## B2Ra2O5 gate dielectric on 1L WSe2
ML-r²SCAN with hybrid band edges results
remark: a learned potential made the glass; this method failed a lab check
electron injection barrier: 2.6 eV

## ordered Sn0.5Ge0.5O2(010) (space group Cmmm, #65)
ML-RPBE results
RPBE ΔE_ads(*H): -0.5 eV

## ordered ZnSe0.8S0.2 (space group P3m1, #156), neutral vacant Se site (Va(Se)), selenium-rich environment
ML-r²SCAN+rVV10 results
energy of formation: 3.7 eV

## CeMgZr3N6 (space group P21/m), Y on Ce's site
ML-hybrid DFT (HSE06) results
remark: further charges may be stable
E(0/+1) - E_VBM: 0.0 eV

## 1L Bi2Se3 contacted by IrTe2
ML-r²SCAN+rVV10 results
unrelaxed separation energy per unit area: 0.3 J m⁻²

## Hf5ZrGa6(001) (space group Cmmm, #65)
ML-RPBE results
RPBE ΔE_ads(*O): -1.9 eV

## Sr3TiO5(100) (space group P4/ncc, #130)
ML-DFT (r2SCAN) results
E_vac − E_VBM: 3.5 eV

## Y2O3 (space group Ia-3), N on O's site, in the growth that favours it most
ML-r²SCAN with HSE06 band edges results
remark: further charges may be stable
defect formation energy at mid-gap: 1.7 eV

## Co3Au (space group Cmmm, #65)
ML-hybrid DFT (HSE06) results
predicted band-gap energy: 0.0 eV

## ZrTiRe(121) (space group Imma, #74)
an ML model of the study of adsorption in HSE06 (starting from r²SCAN's structures) results
H adsorption energy (HSE06): -1.2 eV

## film of ZnTe(110) (F-43m) on VN(100) (Fm-3m)
ML-r²SCAN+rVV10 results
remark: this method failed a lab check
work per unit area to separate the interface into two free surfaces: 0.5 J m⁻²

## Ti2VFeWO10 (space group P2_1/m, #11)
ML-PBEsol+U, on the structure from r²SCAN+U results
optical dielectric constant: 7.7

## In0.4375Al0.3125Ga0.25P–AlGaAs (Al fraction 0.9375) heterointerface, strained to AlAs0.9375P0.0625 (001)
ML-HSE06+SOC results
remark: this method failed a lab check
VBM of In0.4375Al0.3125Ga0.25P relative to Al0.9375Ga0.0625As: -0.1 eV

## Ba4TaAlS9 (space group P2_1/c, #14)
ML-DFT (r2SCAN) results
r2SCAN electronic dielectric constant: 5.5

## Na4Mg(SCN)6 (space group P-31c)
ML-DFT (r2SCAN) results
hole effective mass m_p*: 7 m_0

## CaTaSn2 (space group P4/mmm, #123)
ML-DFT (r2SCAN) results
plasma frequency ω_p: 4.7 eV

## P42/mbc SeO2(100) on I4/mmm La2O2Te(101)
ML-r²SCAN+rVV10 with HSE06 band edges results
VBM of SeO2 relative to La2O2Te: -4.1 eV

## AlAg3Ge7P7 (space group Pca2_1, #29), temperature: 300
ML-DFT (r2SCAN) results
average lattice thermal conductivity κ_L at room temperature without isotope scattering (Boltzmann transport equation, r2SCAN): 1.0 W/mK

## SbO2F (space group C2/c), at 300 K
ML-DFT (r2SCAN) results
κ_L (isotopically pure): 19 W/mK

## KNb0.5Sb0.5O3–K0.5Ag0.5TaO3 heterointerface, strained to KTaO3 (001)
an ML model of a dielectric-dependent hybrid+SOC results
remark: this method failed a lab check
VBM of KNb0.5Sb0.5O3 relative to K0.5Ag0.5TaO3: -0.5 eV

## TbPO4 (space group I41/amd), I on O's site
ML-r²SCAN with HSE06 band edges results
remark: further charges may be stable; 4f levels left out
E(0/+1) - E_VBM: 4.5 eV

## Cs9Tl5Ga2F26 (space group P2_1/c, #14)
ML-DFT (r2SCAN) results
enthalpy of formation: -2.7 eV atom⁻¹

## palmierite-type barium orthovanadate
ML-r²SCANh results
remark: without LO-TO splitting
highest phonon wavenumber at q = 0 (without LO–TO splitting): 896 cm-1

## Ga3BO6 (space group Pnma, #62), substitutional F on the O site (F(O))
ML-DD-RSH-CAM results
remark: further charges may be stable
E(0/+1) - E_VBM: 6.5 eV